At the ML-r2SCAN level, the AgVN2(101) surface in I-42d shows an ionization energy of 5.28 eV. At the ML-r2SCAN level, the Mg2ZnTe3(110) surface in Cmc21 shows an ionization energy of 6.01 eV. According to ML-r2SCAN, the Tl2FeSnTe4(110) surface in I-42m has an ionization energy of 4.36 eV. According to ML-r2SCAN+rVV10, the Li2AgN(110) surface in Cmcm has an ionization energy of 3.32 eV.